Machine-learning estimates, not calculations

ML-predicted HSE06 gives a nearest-neighbor pair of Re on the Hf site and a Ba atom occupying a Hf site in monoclinic HfO2 a binding energy with pair and constituents neutral of 4.42 eV.